Machine-learning estimates, not calculations

When Re on Al's site next to a vacancy of O in α-Al2O3 in R-3c is calculated with ML-HSE06 hybrid DFT, the association energy (EF at midgap, positive = bound) is 1.52 eV.
We ran ML-HSE06 hybrid DFT on C replacing Si complexed with In replacing Hf in HfSiO4 in I41/amd and found that its association energy (C(Si)⁻² + In(Hf)⁻¹ ⇌ (C(Si)-In(Hf))⁻³, positive = bound) is -0.36 eV.
When Sn on La's site next to interstitial Co in hexagonal La2O3 in P-3m1 is calculated with estimated HSE06 hybrid DFT, the association energy (Sn(La)⁻¹ + Co(i)⁻¹ ⇌ (Sn(La)-Co(i))⁻², positive = bound) is 0.84 eV.
We ran estimated HSE06 hybrid DFT on B replacing Hf complexed with Lu replacing Hf in monoclinic HfO2 and found that its association energy (B(Hf)⁺¹ + Lu(Hf)⁻¹ ⇌ (B(Hf)-Lu(Hf))⁰, positive = bound) is 1.26 eV.
We ran surrogate HSE06 hybrid DFT on Y on Ca's site next to Zn on Ca's site in CaF2 in Fm-3m and found that its association energy (Y(Ca)⁺¹ + Zn(Ca)⁻² ⇌ (Y(Ca)-Zn(Ca))⁻¹, positive = bound) is 1.25 eV.
When Ge replacing In complexed with S replacing P in InP is calculated with ML-HSE06 hybrid DFT, the association energy (neutral pair from neutral constituents, positive = bound) is -0.26 eV.
We ran surrogate HSE06 hybrid DFT on substitutional Co complexed with interstitial Co in Si and found that its association energy (neutral pair from neutral constituents, positive = bound) is 1.32 eV.
We ran surrogate HSE06 hybrid DFT on Ga replacing C complexed with a Si antisite on the C site in 4H-SiC and found that its association energy (neutral pair from neutral constituents, positive = bound) is 0.36 eV.
We ran ML-HSE06 hybrid DFT on substitutional As complexed with substitutional I in Ge and found that its association energy (As(Ge)⁺¹ + I(Ge)⁺¹ + e⁻ ⇌ (As(Ge)-I(Ge))⁺¹, positive = bound) is 0.7 eV.
We ran ML-predicted HSE06 hybrid DFT on In on Ce's site next to Nb on Ce's site in ceria (CeO2) in Fm-3m and found that its association energy (In(Ce)⁻¹ + Nb(Ce)⁺¹ ⇌ (In(Ce)-Nb(Ce))⁰, positive = bound) is 0.46 eV.
When Al replacing Zr complexed with P replacing O in HfZrO4 in Pc (modeled as an ordered alloy) is calculated with ML-predicted HSE06 hybrid DFT, the association energy (Al(Zr)⁻¹ + P(O)⁺⁷ ⇌ (Al(Zr)-P(O))⁺⁶, positive = bound) is 3.35 eV.
When Cu replacing Mo complexed with Y replacing Mo in 2H-MoS2 is calculated with estimated HSE06 hybrid DFT, the association energy (neutral pair from neutral constituents, positive = bound) is 0.83 eV.
When S replacing O complexed with interstitial N in hexagonal GeO2 is calculated with ML-HSE06 hybrid DFT, the association energy (S(O)⁰ + N(i)⁻¹ ⇌ (S(O)-N(i))⁻¹, positive = bound) is 0.8 eV.
When Al on Zr's site next to Mn on Zr's site in monoclinic ZrO2 in P21/c is calculated with ML-predicted HSE06 hybrid DFT, the association energy (Al(Zr)⁰ + Mn(Zr)⁺¹ ⇌ (Al(Zr)-Mn(Zr))⁺¹, positive = bound) is 0.59 eV.
We ran ML-HSE06 hybrid DFT on La replacing Zr complexed with Mg replacing Si in zircon (ZrSiO4) and found that its association energy (La(Zr)⁻¹ + Mg(Si)⁰ ⇌ (La(Zr)-Mg(Si))⁻¹, positive = bound) is 0.47 eV.
When Ca replacing Zn complexed with Li replacing Zn in InGaZnO4 in P2/m (modeled as an ordered alloy) is calculated with ML-predicted HSE06 hybrid DFT, the association energy (Ca(Zn)⁰ + Li(Zn)⁺¹ ⇌ (Ca(Zn)-Li(Zn))⁺¹, positive = bound) is 0.31 eV.
When Mo replacing W complexed with Sr replacing W in 2H-WSe2 in P63/mmc is calculated with estimated HSE06 hybrid DFT, the association energy (neutral pair from neutral constituents, positive = bound) is 0.1 eV.
We ran estimated HSE06 hybrid DFT on interstitial F complexed with interstitial Na in C in Fd-3m and found that its association energy (F(i)⁻¹ + Na(i)⁺¹ ⇌ (F(i)-Na(i))⁰, positive = bound) is 1.62 eV.
We ran surrogate HSE06 hybrid DFT on S on O's site next to interstitial Li in cubic Y2O3 in Ia-3 and found that its association energy (S(O)⁰ + Li(i)⁰ ⇌ (S(O)-Li(i))⁰, positive = bound) is 0.3 eV.
When Se replacing S complexed with interstitial vanadium in 2H-WS2 in P63/mmc is calculated with ML-predicted HSE06 hybrid DFT, the association energy (neutral pair from neutral constituents, positive = bound) is 0.03 eV.
We ran surrogate HSE06 hybrid DFT on Cd on Ga's site next to Zn on Ga's site in wurtzite GaN in P63mc and found that its association energy (neutral pair from neutral constituents, positive = bound) is 0.36 eV.
When Cl on N's site next to S on O's site in Si2N2O in Cmc21 is calculated with surrogate HSE06 hybrid DFT, the association energy (Cl(N)⁻² + S(O)⁰ ⇌ (Cl(N)-S(O))⁻², positive = bound) is 0.57 eV.
When S replacing O complexed with Zr replacing Zn in ZnO is calculated with ML-predicted HSE06 hybrid DFT, the association energy (S(O)⁰ + Zr(Zn)⁺² ⇌ (S(O)-Zr(Zn))⁺², positive = bound) is -0.23 eV.
When Ca replacing La complexed with Zn replacing La in rhombohedral LaAlO3 is calculated with ML-estimated HSE06 hybrid DFT, the association energy (Ca(La)⁰ + Zn(La)⁺¹ ⇌ (Ca(La)-Zn(La))⁺¹, positive = bound) is 0.54 eV.